The numbers that follow are not calculations or measurements: all are machine-learned estimates of what the specified method would give. Some random noise has been added.

Estimated Eb (positive = bound) for neutral pair from neutral constituents for the (Na_i–Vac_Si) defect complex in 3C-carborundum (ML-estimated HSE06 hybrid DFT): 6.6 eV.
The ML-estimated HSE06 hybrid DFT result for the Eb for neutral defects (positive means attraction) of the H interstitial neighboring a Ce monovacancy in ceria (CeO2) (Fm-3m) is 3.7 eV.
For boron at an interstitial site adjacent to an oxygen vacancy (B_i–V_O) in rutile stannic oxide, ML-estimated HSE06 hybrid DFT gives the Eb (neutral pair from neutral constituents, positive means attraction) as -0.26 eV.
For Al on N's site next to interstitial Sc in Si2N2O (Cmc21), the ML-estimated HSE06 hybrid DFT binding energy of the complex for neutral defects (> 0 is attractive) is 3.7 eV.
The ML-estimated HSE06 hybrid DFT data give the pair binding energy (neutral defects, energy released on pairing) for a Ru–Zn defect pair (Ru$_\text{i}$–Zn$_\text{i}$) in GaSb-I as 1.38 eV.
For the Cr-C pair (Cr_i–C_O) in cubic indium oxide, we find the ML-estimated HSE06 hybrid DFT association energy for neutral pair from neutral constituents (positive = bound) to be 4.3 eV.
Here the binding energy of the complex (energy cost of separating the pair) for neutral defects for a Fe–Ni defect pair (Fe<sub>i</sub>–Ni<sub>i</sub>) in gallium arsenide GaAs is given by ML-estimated HSE06 hybrid DFT as 0.7 eV.
The short answer is that the ML-estimated HSE06 hybrid DFT E_bind (neutral pair from neutral constituents, positive if bound) for vanadium on Ti's site next to interstitial Pd in anatase TiO2 (I41/amd) is about 0.4 eV.
When Se_{S}–Si_{S} in 2H-tungsten disulphide (P6₃/mmc, no. 194) is treated with ML-estimated HSE06 hybrid DFT, the complex binding energy for neutral pair from neutral constituents (energy cost of separating the pair) is 0.25 eV.
In the ML-estimated HSE06 hybrid DFT description of the Sb_Zr–Zn_Si complex in zircon (ZrSiO4), the complex binding energy (positive means attraction) for neutral defects is 5.6 eV.
The ML-estimated HSE06 hybrid DFT value of the binding energy (positive if they attract) (between neutral defects) for Cl on O's site next to H on O's site in anatase TiO2 (I41/amd) is 1.8 eV.
With exchange and correlation described by ML-estimated HSE06 hybrid DFT, the association energy (neutral defects, positive if bound) for a La–O defect pair (La_{Zr}–O_{i}) in baddeleyite (zirconia) is 0.5 eV.
This section concerns the (Cuᵢ–Nb_Al) defect complex in zinc-blende AlAs (F-43m, No. 216), whose E_b (neutral defects, positive = bound) in ML-estimated HSE06 hybrid DFT is 1.1 eV.
Note that the ML-estimated HSE06 hybrid DFT binding energy of the complex (energy cost of separating the pair) for neutral defects for a P substitutional on C neighboring N in an interstitial position (P(C)–Nᵢ) in 3C-silicon carbide is 1.7 eV.
ML-estimated HSE06 hybrid DFT puts the binding energy E<sub>b</sub> (positive = bound) for neutral defects for the C interstitial next to the vanadium interstitial in α-tin monoxide (P4/nmm, No. 129) at 0.6 eV.
The predicted binding energy (positive if they attract) (between neutral defects) for Mg on Al's site next to interstitial Pd in theta-Al2O3 (C2/m), using ML-estimated HSE06 hybrid DFT, is 5.6 eV.
The value we adopt for the ML-estimated HSE06 hybrid DFT complex binding energy (neutral pair from neutral constituents, > 0 is attractive) of the Ti_i-Ag_i associate in magnesia (MgO) is about 3.20 eV.
